Q: What does ML-r2SCAN with HSE06's shift give for amorphous Si16Sb28Zr15Se41 (remark: a learned potential made the glass; this method failed a lab check)?
A: The predicted E_g (Tauc) is 1.1 eV.

Task: estimate the ML-DFT-r2SCAN result for amorphous SiO2/HfO2 with a mixed-oxide dipole layer (50% Gd, 50% Be) (remark: a learned potential made the glass; this method failed a lab check; the HfO2 is largely crystalline).
Answer: gate threshold voltage shift -0.24 V

Task: estimate the ML-DFT-r2SCAN result for N6NdPrW2 (#2).
Answer: high-frequency dielectric constant ε_∞ 7.1

Q: What does ML-r2SCAN with HSE06 band edges give for F at the O position (F_{O}) in 9R-BaO3Si (in the growth that favours it most) (remark: further charges may be stable)?
A: The formation energy for E_F in the middle of the band gap is -0.3 eV.

Task: estimate the ML-r2SCAN+rVV10 result for a neutral Mg vacancy in Mg5Se3S2 (P63/mmc) (Mg-rich).
Answer: defect formation enthalpy ΔH_f 4.8 eV

Task: estimate the ML-r2SCAN+rVV10 result for a-Si-Ga-Sn-O (cation ratio Si:Ga:Sn = 72:20:8) (remark: a learned potential made the glass).
Answer: E 66 GPa

Q: What does ML-DFT-r2SCAN give for amorphous SiO2/HfO2 with a mixed-oxide dipole layer (50% Tc, 50% Zr) (remark: a learned potential made the glass; this method failed a lab check; the HfO2 is largely crystalline)?
A: The gate threshold voltage shift is -0.20 V.

Q: What does ML-DFT-r2SCAN give for Ge2Li2O5 (#44)?
A: The E_f is -2.0 eV atom⁻¹.